compound; symmetry; case; method; ionization potential [eV]
S2 Sb1; C2/m; (111) slab, from the bulk band edges; ML-HSE06; 5.5
Ba1 H1 Lu1 O2; P3₁; (112̄0) slab, from the bulk band edges; ML-HSE06; 5.3